crystal; space group; case; method; swap energy ΔE_swap for two nearby atoms [eV]
CS; Pnma; C and S on each other's sites, charge: 0; ML-r²SCAN+rVV10; 3.62